Neural-network predictions for real and hypothetical materials (not simulated directly)

Compound  Space group  System  Theory  Remark  Result
La2Mg15Ni2Bi4  Cmmm, #65  -  ML-DFT-r2SCAN  -  largest on-site spin moment (sphere-integrated) 0.40 μB
SnLa2ScBi4  P2/m  -  ML-r2SCAN+rVV10  -  absorption cross section per unit volume of a small sphere in water from 400 to 700 nm 12.9 μm²/μm³
La2NiO3F2  C2/c, #15  -  ML-r2SCAN+U  -  mean-field ordering temperature 262 K
C14H18F2N6S6  P-1, #2  -  ML-r2SCAN+rVV10  -  gap to the next-higher conduction band 0.28 eV
SrMg9Ga2  I41/amd  -  ML-DFT-r2SCAN  -  absorptive part ε_2 of the interband dielectric function averaged from 800 to 2500 nm 65.6
InZn2Al2  P4/mbm, #127  -  ML-DFT-r2SCAN  -  density of states at the Fermi energy 0.347 per eV per atom
Dy4B6O15  C2/c  (101) surface  ML-DFT-r2SCAN  4f levels left out  estimated E_g(surface) 5.05 eV
Y6ZnSi2S14  P-1  -  ML-DFT-r2SCAN  -  hole polaron effective mass 2.64 mₑ